Machine-learning estimates, not calculations

Pm-3n Nb3Te(100) on P63mc GaN(10-10) was studied in ML-r2SCAN+rVV10 (remark: this method failed a lab check: work of separation), where its separation work equals 2.77 J m-2.
Pm-3m TbHg(100) on Fddd TiSi2(111) was studied in ML-r2SCAN+rVV10, where its separation work equals 2.8 J m-2.
the ScNi2(100)/ZrN(100) interface was studied in ML-r2SCAN+rVV10, where its separation work equals 2.58 J m-2.
P4/nmm LaOF(101) on I41/amd YVO4(100) was studied in ML-r2SCAN+rVV10, where its separation work equals 0.98 J m-2.
Within ML-r2SCAN+rVV10, the Ba2ZnSb2(110)/hexagonal CdS(10-10) interface is found to have a separation work of 0.6 J m-2.
Within ML-r2SCAN+rVV10, the Ru7B3(0001)/BeSe(111)A interface (remark: this method failed a lab check: work of separation) is found to have a separation work of 2.67 J m-2.
Pb(111) on SrMoO4(112) (scheelite structure) was studied in ML-r2SCAN+rVV10 (remark: this method failed a lab check: a work of adhesion's change between two substrates), where its ideal work of separation (W_sep) equals 0.41 J m-2.
Within ML-r2SCAN+rVV10, Pm-3m SrTl(111) on P6/mmm YbSi2(10-11) is found to have a separation work of 1.19 J m-2.
Within ML-r2SCAN+rVV10, the Nb(110)/Co2B(110) interface is found to have a separation work of 5.02 J m-2.
the YB2(10-11)/NbSe2(0001) interface was studied in ML-r2SCAN+rVV10, where its separation work equals 1.78 J m-2.
the AgScSe2(10-12)/Sr3Ti2O7(001) interface was studied in ML-r2SCAN+rVV10, where its separation work equals 1.04 J m-2.
Within ML-r2SCAN+rVV10, Cu(001) on wurtzite-type ZnO(11−20) (remark: this method failed a lab check: a work of adhesion's change between two substrates) is found to have an ideal work of separation (W_sep) of 1.52 J m-2.
the Ni2Si(101)/NbIr(101) interface was studied in ML-r2SCAN+rVV10, where its separation work equals 4.11 J m-2.
Within ML-r2SCAN+rVV10, the cubic CdS(110)/BaZnO2(10-10) interface is found to have a separation work of 1.19 J m-2.
Within ML-r2SCAN+rVV10, the VP(10-10)/Dy(10-11) interface is found to have a separation work of 3.08 J m-2.
the NdSb(100)/Ba2Bi2O5(100) interface was studied in ML-r2SCAN+rVV10 (remark: this method failed a lab check: work of separation), where its separation work equals 0.9 J m-2.
Within ML-r2SCAN+rVV10, the MnSb(10-11)/Pd(100) interface is found to have a separation work of 3.35 J m-2.
the LaSF(001)/AlInAs2(001) [zincblende (100)] interface was studied in ML-r2SCAN+rVV10, where its separation work equals 0.97 J m-2.
P63/mmc Hf2S(0001) on Pm-3m PrB6(111) was studied in ML-r2SCAN+rVV10, where its separation work equals 3.51 J m-2.
Within ML-r2SCAN+rVV10, Re(0001) on B-type pentoxide-type Nb2O5(110) (remark: this method failed a lab check: a work of adhesion's change between two substrates) is found to have an ideal work of separation (W_sep) of 1.71 J m-2.
Cmcm NiB(010) on I4/mmm Pt2Si(101) was studied in ML-r2SCAN+rVV10, where its separation work equals 2.53 J m-2.
Within ML-r2SCAN+rVV10, the Ag3Sn(100)/TiGe2(111) interface is found to have a separation work of 1.34 J m-2.
Within ML-r2SCAN+rVV10, the LaRh2(110)/YNiSb(110) interface (remark: this method failed a lab check: work of separation) is found to have a separation work of 2.52 J m-2.
Within ML-r2SCAN+rVV10, TiN(001) on HfSi2(101) (C49 structure) (remark: this method has passed no lab check, and failed one on pairs that react) is found to have an ideal work of separation (W_sep) of 1.5 J m-2.
the TiSi2(021) (Cmcm)/PtCoO2(01-12) interface was studied in ML-r2SCAN+rVV10, where its separation work equals 2.49 J m-2.
Within ML-r2SCAN+rVV10, P4/mmm TiAlN2(001) [rock salt (100)] on Fm-3m NdSb(100) is found to have a separation work of 1.27 J m-2.
Within ML-r2SCAN+rVV10, I4/mmm SnF4(001) on P42/mnm MnO2(100) is found to have a separation work of 0.77 J m-2.
the BaSiF6(11-20)/Sb2Te2Se(0001) interface was studied in ML-r2SCAN+rVV10, where its separation work equals 0.19 J m-2.
Within ML-r2SCAN+rVV10, the ScSb(100)/CdTe(100) interface (remark: this method failed a lab check: work of separation) is found to have a separation work of 0.43 J m-2.
the MoN(10-11)/Ba4As2O(101) interface was studied in ML-r2SCAN+rVV10 (remark: this method failed a lab check: work of separation), where its separation work equals 1.28 J m-2.
Within ML-r2SCAN+rVV10, P21/m Pt6Si5(001) on Fm-3m CsF(100) (remark: this method failed a lab check: work of separation) is found to have a separation work of 0.41 J m-2.
Pm-3m MgAg(100) on Pnma NiSi(011) was studied in ML-r2SCAN+rVV10, where its separation work equals 2.44 J m-2.